Rough figures, taken from calculations and perturbed at random.

For reference, the approximate DFT-HSE06 segregation energy (from the interior of Si) for S incorporated on Ge or Si sites at the boundary between the Si₀.₅Ge₀.₅ layer and the underlying Si(110) (1.19×10¹⁴ per cm²) (remark: the alloy is an ordered stand-in) is -0.11 eV.
Method: approximate DFT-r2SCAN; property: segregation energy (from the interior of Ge); structure: an interfacial Al_Ge or Al_Si defect in the Ge/Si(001) heterostructure (1.69×10¹⁴ per cm²); value: about 0.13 eV.
The approximate DFT-HSE06 data give the segregation energy (from the interior of Si0.75Ge0.25) for Cu as an interstitial at the interface of Si0.75Ge0.25 on Si(110) (1.19×10¹⁴ per cm²) (remark: the alloy is an ordered stand-in) as about -0.1 eV.
For C_As or C_P at the In₀.₅Ga₀.₅P/GaAs(001) interface (1.56×10¹⁴ per cm²), we find the approximate DFT-HSE06 segregation energy (from the interior of GaAs) to be 0.00 eV.
The approximate DFT-r2SCAN functional places the segregation energy (from the interior of Si0.5Ge0.5) for Be in place of Ge or Si at the interface of Si0.5Ge0.5 on Si(110) (1.19×10¹⁴ per cm²) (remark: the alloy is an ordered stand-in) at 0.09 eV.
Result for P replacing As at the interface between In₀.₂₅Ga₀.₇₅As and the GaAs(001) substrate (1.56×10¹⁴ per cm²), approximate DFT-r2SCAN level, segregation energy (from the interior of GaAs): about 0.01 eV.
Approximate DFT-r2SCAN segregation energy (from the interior of GaN) for P replacing N at the interface between In₀.₂₅Ga₀.₇₅N and the GaN(0001) substrate (0.71×10¹⁴ per cm²): about -0.5 eV.
The approximate DFT-r2SCAN prediction for the segregation energy (from the interior of In0.5Al0.5P) of Mg_Al, Mg_Ga or Mg_In at the In₀.₅Al₀.₅P/In₀.₅Ga₀.₅P(001) interface (0.78×10¹⁴ per cm²) is -0.08 eV.
For a system consisting of an interfacial Mg_Ge or Mg_Si defect in the Ge/Si(001) heterostructure (1.69×10¹⁴ per cm²), the approximate DFT-HSE06 segregation energy (from the interior of Si) is -1.02 eV.
The value we adopt for the approximate DFT-r2SCAN segregation energy (from the interior of Si0.75Ge0.25) of S incorporated on Ge or Si sites at the boundary between the Si₀.₇₅Ge₀.₂₅ layer and the underlying Si(001) (0.84×10¹⁴ per cm²) (remark: the alloy is an ordered stand-in) is about 0.06 eV.
The predicted segregation energy (from the interior of GaAs) for Be in place of Al or Ga at the interface of Al0.25Ga0.75As on GaAs(001) (1.56×10¹⁴ per cm²), using approximate DFT-r2SCAN, is about 0.00 eV.
The approximate DFT-r2SCAN functional places the segregation energy (from the interior of In0.5Al0.5As) for Bi in place of As or P at the interface of In0.5Al0.5As on InP(001) (0.72×10¹⁴ per cm²) at -0.14 eV.
The approximate DFT-r2SCAN data give the segregation energy (from the interior of In0.5Ga0.5As) for C_As or C_P at the In₀.₅Ga₀.₅As/InP(001) interface (1.43×10¹⁴ per cm²) as 0.08 eV.
Within approximate DFT-r2SCAN, the segregation energy (from the interior of Ge) for interstitial lithium at the interface of germanium grown on (001)-oriented Si₀.₂₅Ge₀.₇₅ (1.59×10¹⁴ per cm²) (remark: the alloy is an ordered stand-in) comes to about 0.0 eV.
The approximate DFT-r2SCAN value of the segregation energy (from the interior of Ge) for C in place of Ge at the interface of GaAs on Ge(001) (1.55×10¹⁴ per cm²) is -0.29 eV.
For Li_i at the Si₀.₅Ge₀.₅/Si(110) heterointerface (1.19×10¹⁴ per cm²) (remark: the alloy is an ordered stand-in), we find the approximate DFT-r2SCAN segregation energy (from the interior of Si) to be about -0.1 eV.
